Surrogate-model predictions

La2GdTiHgAsO10 (space group P212121, orthorhombic)
functional: ML-r²SCANh
ε∞: 4.3